At the ML-r²SCAN with HSE06 band edges level, an O monovacancy in tetragonal lutetium orthotantalate (I4₁/a) (remark: further charges may be stable) shows a (+1/0) thermodynamic transition level above the valence band edge of 4.12 eV. At the ML-DD-RSH-CAM level, interstitial O in monoclinic praseodymium pyrosilicate (P2₁/m) (remark: further charges may be stable; 4f levels left out) shows a (+1/0) thermodynamic transition level above the valence band edge of 2.11 eV. According to ML-HSE06, an Y-on-Ba substitution in tetragonal BaBiFMg (P4/nmm) (remark: further charges may be stable) has a (+1/0) thermodynamic transition level above the valence band edge of 1.45 eV. According to ML-HSE06, As on the Rb site in orthorhombic As₂Rb₂Si (Ibam) (remark: further charges may be stable) has a (+1/0) thermodynamic transition level above the valence band edge of 0.24 eV. At the ML-r²SCAN with HSE06 band edges level, C on O's site in Na4GeO4 (P-1) (remark: further charges may be stable) shows a (+1/0) thermodynamic transition level above the valence band edge of 2.75 eV. At the ML-r²SCAN with HSE06 band edges level, Br on Se's site in CdSe (F-43m) (remark: further charges may be stable) shows a (+1/0) thermodynamic transition level above the valence band edge of 1.48 eV. According to ML-r²SCAN+rVV10 with HSE06 band edges, Nb on Zr's site in ZrNBr (R-3m) (remark: further charges may be stable) has a (+1/0) thermodynamic transition level above the valence band edge of 2.10 eV. According to ML-r²SCAN+rVV10 with HSE06 band edges, a F-on-Se substitution in cubic MgSSeSr (F-43m) (remark: further charges may be stable) has a (+1/0) thermodynamic transition level above the valence band edge of 2.96 eV. According to ML-HSE06, a Ge-on-B substitution in hexagonal boron nitride (P6₃/mmc) (remark: further charges may be stable) has a (+1/0) thermodynamic transition level above the valence band edge of 2.52 eV. At the ML-r²SCAN with HSE06 band edges level, a F-on-O substitution in tetragonal distrontium silicate (I4/mmm) (remark: further charges may be stable) shows a (+1/0) thermodynamic transition level above the valence band edge of 5.49 eV. At the ML-HSE06 level, Se on Bi's site in Cs4MgBi2 (Pbca) (remark: further charges may be stable) shows a (+1/0) thermodynamic transition level above the valence band edge of 0.87 eV. According to ML-r²SCAN with HSE06 band edges, a C-on-N substitution in monoclinic Ge₂N₆Sr₅ (C2/c) (remark: further charges may be stable) has a (+1/0) thermodynamic transition level above the valence band edge of 0.35 eV. According to ML-r²SCAN with HSE06 band edges, a Mn-on-Mg substitution in monoclinic magnesium molybdate (C2/m) (remark: further charges may be stable) has a (+1/0) thermodynamic transition level above the valence band edge of 2.56 eV. At the ML-DD-RSH-CAM level, O vacancy in In2Mo3O12 (Pbcn) (remark: further charges may be stable) shows a (+1/0) thermodynamic transition level above the valence band edge of 5.44 eV. According to ML-HSE06, a F-on-S substitution in cubic disodium sulfide (Fm-3m) (remark: further charges may be stable) has a (+1/0) thermodynamic transition level above the valence band edge of 2.99 eV. At the ML-HSE06 level, an Al-on-Ba substitution in monoclinic barium molybdate(VI) (P2₁/m) (remark: further charges may be stable) shows a (+1/0) thermodynamic transition level above the valence band edge of 4.04 eV.